{"formula": "BeSc2Se4", "sg": "Fd-3m", "case": "(111) surface, from the bulk band edges", "xc": "ML-r²SCAN+rVV10", "ionization energy [eV]": 4.90}